Estimates, from a fitted model

Columns: ML-estimated energy of formation [eV/atom]; ML-estimated volume per atom [Å³]
UMnO5 = -2.7 13.14
UReS5 [Pbcm] = -0.9 21.8
Th2O3 [P-3m1] = -3.7 15.99
SePo3 = -0.05 34.2
Np2N = -0.65 17.34
Ba2URh2 = -0.34 29.6
Ac2AsH2Cl = -1.5 21.8
U3Ge = -0.25 21.1